Estimated by a model fitted to DFT

According to ML-HSE, C<sub>Hf</sub>-Cu<sub>i</sub> in monoclinic HfO<sub>2</sub> in P2<sub>1</sub>/c has a binding energy (positive if they attract) (C_Hf(+1) + Cu_i(+2) → C_Hf–Cu_i(+3)) of 1.49 eV. According to estimated HSE, K<sub>i</sub>-O<sub>i</sub> in alpha-Al<sub>2</sub>O<sub>3</sub> in R-3c has a binding energy (positive if they attract) (between neutral defects) of 4.43 eV. According to surrogate HSE, As<sub>In</sub>-B<sub>In</sub> in InP (remark: shallow levels aren't counted) has a transition level above valence band (+1/0) of 0.85 eV. At the surrogate HSE level, Mn at an interstitial site paired with vanadium at an interstitial site in BN in F-43m shows a binding energy (positive if they attract) (Fermi level at the conduction band's bottom) of 1.87 eV. At the ML-predicted r²SCAN level, In-vacancy-assisted migration of In-site P in In<sub>2</sub>O<sub>3</sub> in Ia-3 (bixbyite, singly negative) shows a migration barrier of 2.75 eV. According to ML-HSE, B<sub>Si</sub>-K<sub>Si</sub> in alpha-quartz O<sub>2</sub>Si in P3<sub>2</sub>21 (remark: shallow levels aren't counted) has a transition level above valence band (-3/-4) of 5.19 eV. According to ML-HSE, Zr on Mg's site next to interstitial K in MgO in Fm-3m has a binding energy (positive if they attract) (Zr_Mg(+2) + K_i(+1) → Zr_Mg–K_i(+3)) of -0.81 eV. At the ML-HSE level, Fe<sub>Hf</sub>-Y<sub>Zr</sub> in HfO<sub>4</sub>Zr in Pc (compositionally ordered alloy) shows a binding energy (positive if they attract) (Fe_Hf(+1) + Y_Zr(0) → Fe_Hf–Y_Zr(+1)) of 0.43 eV. According to ML-HSE, Ge<sub>Ti</sub>-Nb<sub>Ti</sub> in anatase O<sub>2</sub>Ti in I4<sub>1</sub>/amd has a binding energy (positive if they attract) (between neutral defects) of 0.02 eV. According to ML-predicted HSE, Ge on Cu's site next to K on Cu's site in Cu2O in Pn-3m (remark: shallow levels aren't counted) has a transition level above valence band (0/-1) of 1.93 eV. At the estimated HSE level, Zn<sub>Ga</sub>-K<sub>i</sub> in AsGa shows a binding energy (positive if they attract) (Zn_Ga(-1) + K_i(+1) → Zn_Ga–K_i(0)) of 0.42 eV. According to estimated HSE, Be migration by the interstitial mechanism in ZrO2 in P42/nmc (tetragonal, charge +2) has a migration barrier of 1.18 eV. According to ML-predicted HSE, O<sub>C</sub>-S<sub>Si</sub> in 4H-CSi has a binding energy (positive if they attract) (O_C(0) + S_Si(+1) → O_C–S_Si(+1)) of 2.44 eV. According to estimated HSE, Ge migration by the vacancy mechanism in BeO in P63mc (wurtzite, on Be's site, paired with a vacancy of Be, charge 0) has a migration barrier of 2.29 eV. At the surrogate HSE level, Sb<sub>Ga</sub>-Sn<sub>Ga</sub> in GaN shows a binding energy (positive if they attract) (Sb_Ga(+2) + Sn_Ga(+1) + e⁻ → Sb_Ga–Sn_Ga(+2)) of -0.56 eV. According to ML-r²SCAN, Zn-vacancy-assisted migration of Zn-site Nb in SeZn (doubly negative) has a migration barrier of 1.58 eV. At the ML-estimated r²SCAN level, C interstitial migration in GaP (singly negative) shows a migration barrier of 0.92 eV. At the estimated HSE level, La<sub>Ga</sub>-N<sub>i</sub> in GaInO<sub>4</sub>Zn in P2/m (compositionally ordered alloy) (remark: shallow levels aren't counted) shows a transition level above valence band (0/-1) of 2.16 eV. According to ML-HSE, Mg<sub>Mo</sub>-Nb<sub>Mo</sub> in 2H-MoS<sub>2</sub> (remark: shallow levels aren't counted) has a transition level below conduction band (-3/-4) of 0.07 eV. At the estimated HSE level, Al<sub>Ga</sub>-Fe<sub>In</sub> in CuAu-type As<sub>2</sub>GaIn (compositionally ordered alloy) shows a binding energy (positive if they attract) (between neutral defects) of 0.01 eV. According to ML-HSE, Ta<sub>Ga</sub>-F<sub>i</sub> in GaSb has a binding energy (positive if they attract) (Fermi level at the conduction band's bottom) of 0.22 eV. At the ML-HSE level, P<sub>O</sub>-O<sub>i</sub> in beta-Ga<sub>2</sub>O<sub>3</sub> in C2/m shows a binding energy (positive if they attract) (Fermi level at mid-gap) of 2.6 eV. According to surrogate HSE, S<sub>N</sub>-Li<sub>i</sub> in AlN (remark: shallow levels aren't counted) has a transition level above valence band (+2/+1) of 4.53 eV. According to ML-estimated HSE, B<sub>Si</sub>-Ge<sub>Si</sub> in HfO<sub>4</sub>Si in I4<sub>1</sub>/amd (remark: shallow levels aren't counted) has a transition level above valence band (0/-1) of 1.18 eV.